{"formula": "trigonal Ca3CuSi5O14", "sg": "P321", "xc": "ML-DFT (r2SCAN)", "remark": "without LO-TO splitting", "maximum zone-center phonon frequency (no LO-TO splitting) [cm-1]": 1101}
{"formula": "monoclinic ordered Cd0.5Mg0.5S", "sg": "Cm", "xc": "ML-DFT (r2SCAN)", "remark": "without LO-TO splitting", "maximum zone-center phonon frequency (no LO-TO splitting) [cm-1]": 342}
{"formula": "BeZn2CdHg2S6", "sg": "P1", "xc": "ML-HSE06+D3", "remark": "without LO-TO splitting", "maximum zone-center phonon frequency (no LO-TO splitting) [cm-1]": 499}
{"formula": "Nb4SiB", "sg": "P4/mcc", "xc": "ML-DFT (r2SCAN)", "remark": "without LO-TO splitting", "maximum zone-center phonon frequency (no LO-TO splitting) [cm-1]": 551}
{"formula": "cubic Sr2Y4MgSe5S4", "sg": "Fd-3m", "xc": "ML-r2SCAN0", "remark": "without LO-TO splitting", "maximum zone-center phonon frequency (no LO-TO splitting) [cm-1]": 317}
{"formula": "orthorhombic CaZnCd2F8", "sg": "Cmmm", "xc": "ML-r2SCAN+U", "remark": "without LO-TO splitting", "maximum zone-center phonon frequency (no LO-TO splitting) [cm-1]": 478}
{"formula": "rhombohedral ordered Mg0.25Cd0.75O", "sg": "R-3m", "xc": "ML-DFT (r2SCAN)", "remark": "without LO-TO splitting", "maximum zone-center phonon frequency (no LO-TO splitting) [cm-1]": 514}
{"formula": "orthorhombic AlV2W7O24", "sg": "Immm", "xc": "ML-DFT (r2SCAN)", "remark": "without LO-TO splitting", "maximum zone-center phonon frequency (no LO-TO splitting) [cm-1]": 917}
{"formula": "Sr2LaAlSeS4", "sg": "Cmc21", "xc": "ML-r2SCAN+rVV10", "remark": "without LO-TO splitting", "maximum zone-center phonon frequency (no LO-TO splitting) [cm-1]": 486}
{"formula": "Rb2Mg3Mo6O16", "sg": "P-3m1", "xc": "ML-DFT (r2SCAN)", "remark": "without LO-TO splitting", "maximum zone-center phonon frequency (no LO-TO splitting) [cm-1]": 832}
{"formula": "tetragonal RaSrTi2O6", "sg": "P4/mmm", "xc": "ML-DFT (r2SCAN)", "remark": "without LO-TO splitting", "maximum zone-center phonon frequency (no LO-TO splitting) [cm-1]": 700}
{"formula": "orthorhombic LaAuSn2", "sg": "Cmcm", "xc": "ML-DFT (r2SCAN)", "remark": "without LO-TO splitting", "maximum zone-center phonon frequency (no LO-TO splitting) [cm-1]": 175}
{"formula": "hexagonal La3(SeO6)(BO3)", "sg": "P63", "xc": "ML-DFT (r2SCAN)", "remark": "without LO-TO splitting", "maximum zone-center phonon frequency (no LO-TO splitting) [cm-1]": 1318}
{"formula": "rhombohedral ScZnAsSe", "sg": "R-3m", "xc": "ML-r2SCAN+rVV10", "remark": "without LO-TO splitting", "maximum zone-center phonon frequency (no LO-TO splitting) [cm-1]": 277}
{"formula": "tetragonal Ta3Cu3As2P", "sg": "P4mm", "xc": "ML-DFT (r2SCAN)", "remark": "without LO-TO splitting", "maximum zone-center phonon frequency (no LO-TO splitting) [cm-1]": 338}
{"formula": "triclinic Ba3CaZnPtO6", "sg": "P-1", "xc": "ML-r2SCANh", "remark": "without LO-TO splitting", "maximum zone-center phonon frequency (no LO-TO splitting) [cm-1]": 652}
{"formula": "tetragonal MgCd2BeTe4", "sg": "I-4", "xc": "ML-r2SCAN+rVV10", "remark": "without LO-TO splitting", "maximum zone-center phonon frequency (no LO-TO splitting) [cm-1]": 414}
{"formula": "Y3TiO5(OH)3", "sg": "P21/m", "xc": "ML-DFT (r2SCAN)", "remark": "without LO-TO splitting", "maximum zone-center phonon frequency (no LO-TO splitting) [cm-1]": 3775}
{"formula": "triclinic C12H22N4", "sg": "P-1", "xc": "ML-r2SCAN+rVV10", "remark": "without LO-TO splitting", "maximum zone-center phonon frequency (no LO-TO splitting) [cm-1]": 3246}
{"formula": "orthorhombic Nb7SbO20", "sg": "Pmmn", "xc": "ML-r2SCAN+rVV10", "remark": "without LO-TO splitting", "maximum zone-center phonon frequency (no LO-TO splitting) [cm-1]": 967}
{"formula": "tetragonal ordered Cd0.5Zn0.5SiAs2", "sg": "I-4", "xc": "ML-DFT (r2SCAN)", "remark": "without LO-TO splitting", "maximum zone-center phonon frequency (no LO-TO splitting) [cm-1]": 393}
{"formula": "cubic Ba2MgSO6", "sg": "Fm-3m", "xc": "ML-DFT (r2SCAN)", "remark": "without LO-TO splitting", "maximum zone-center phonon frequency (no LO-TO splitting) [cm-1]": 760}
{"formula": "orthorhombic AgNiF3", "sg": "Pnma", "xc": "ML-r2SCAN+U", "remark": "without LO-TO splitting", "maximum zone-center phonon frequency (no LO-TO splitting) [cm-1]": 491}
{"formula": "monoclinic SmMoO4Cl", "sg": "C2/m", "xc": "ML-DFT (r2SCAN)", "remark": "without LO-TO splitting", "maximum zone-center phonon frequency (no LO-TO splitting) [cm-1]": 965}